1. Ga3SbS7 [Cmcm]: ML-r²SCAN and HSE06 static dielectric constant ε_0 15.1